Estimates, from a fitted model

For each compound: ML-estimated average atomic volume [Å³]; ML-estimated coefficient of thermal conductivity [W/(m K)]; ML-estimated highest phonon frequency [cm⁻¹]; ML-estimated Debye temperature [K]; ML-estimated formation enthalpy [eV per atom]
YbZnB5O10 is 9.0, 7.7, 1300, 698, -2.84
Hf5Si3 (I4/mcm, No. 140) is 18.2, 20.2, 390, 354, -0.84
SrMnS2O6 is 14.0, 1.64, 1100, 334, -2.09
Ce2Cr5F21 (P-1, No. 2) is 13.2, 1.93, 650, 364, -3.38
AuSe3O9F3 is 15.0, 1.70, 1000, 196, -0.82
C15F15Ga3LaN9 is 16.8, 2.44, 2100, 211, -0.96
NaEuO2 is 14.4, 4.92, 460, 372, -2.81
YNi2Lu2C is 18.2, 10.4, 500, 263, -0.51
Ba2Pt3O8 (R-3m, No. 166) is 15.2, 5.7, 630, 275, -1.50
Y4SiBNO8 is 12.8, 2.40, 1300, 520, -3.42
SrB2Pd3 is 14.3, 28.4, 580, 343, -0.49
K1.96Cs0.04Cr3Cl2F6 is 17.1, 1.74, 510, 295, -2.60
CeGaW3O12 is 13.9, 2.26, 1000, 336, -2.50
NdB5HO11 is 10.3, 2.95, 2100, 528, -2.71
LiInSi (F-43m, No. 216) is 20, 8.4, 300, 390, -0.21
Li2PH5O6 is 9.1, 1.19, 3300, 472, -1.76
CdH4C3ClBrN3 is 14.3, 1.12, 3100, 197, -0.14
Co0.02Ni0.98Ge2 is 14.9, 29.0, 250, 327, -0.20
H12CIrN5OF7 is 9.4, 1.26, 3200, 278, -0.89
CeIr4Pb2 is 19.3, 5.4, 240, 184, -0.30
F4H5N2NaPd is 10.1, 1.43, 2400, 326, -1.26
NaBH6C4N2F4 is 10.4, 1.45, 3200, 294, -0.95
Sb2Pt5 is 17.0, 4.90, 200, 208, -0.36
In2Rh (Pnma, No. 62) is 19.3, 28.2, 210, 266, -0.41